{"formula": "YScFe6(BO3)8", "sg": "#2", "xc": "ML-r²SCAN+U", "electron effective mass m* [m0]": 35}
{"formula": "K3EuGe2O7", "sg": "#193", "xc": "ML-r2SCAN meta-GGA", "electron effective mass m* [m0]": 13.3}
{"formula": "ordered Ba0.25Sr1.75SnS3", "sg": "#71", "xc": "ML-r²SCAN+rVV10", "electron effective mass m* [m0]": 0.253}
{"formula": "Mg3Sn2Te4S3", "sg": "#121", "xc": "ML-r²SCAN+rVV10", "electron effective mass m* [m0]": 0.33}
{"formula": "Rb2Mn2FeO6", "sg": "#5", "xc": "ML-r²SCAN+U", "electron effective mass m* [m0]": 3.4}
{"formula": "RbPrHP3O10", "sg": "#2", "xc": "ML-r2SCAN meta-GGA", "electron effective mass m* [m0]": 0.55}
{"formula": "TaSn3BPt4O18", "sg": "#1", "xc": "ML-r2SCAN meta-GGA", "electron effective mass m* [m0]": 1.12}
{"formula": "InBeO2Br", "sg": "P21/m", "xc": "ML-r2SCAN meta-GGA", "electron effective mass m* [m0]": 0.39}
{"formula": "Fr2TlCrI6", "sg": "#225", "xc": "ML-r²SCAN+U+rVV10", "electron effective mass m* [m0]": 1.92}
{"formula": "ZnCrO3", "sg": "C2/c", "xc": "ML-r²SCAN+U", "electron effective mass m* [m0]": 4.5}
{"formula": "Ba2Yb(ScO3)2Cl", "sg": "#11", "xc": "ML-r2SCAN meta-GGA", "electron effective mass m* [m0]": 32}
{"formula": "C16H14F3NO3", "sg": "#2", "xc": "ML-r²SCAN+rVV10", "electron effective mass m* [m0]": 8.9}
{"formula": "K2LaCl6", "sg": "#71", "xc": "ML-r²SCAN+U+rVV10", "electron effective mass m* [m0]": 14.7}
{"formula": "CsSb3O8", "sg": "P-3m1", "xc": "ML-r2SCAN meta-GGA", "electron effective mass m* [m0]": 0.43}
{"formula": "ZrO(NO2)2", "sg": "#44", "xc": "ML-r²SCAN+rVV10", "electron effective mass m* [m0]": 2.9}
{"formula": "ThOs2P2", "sg": "P3221", "xc": "ML-r²SCAN+rVV10", "electron effective mass m* [m0]": 1.17}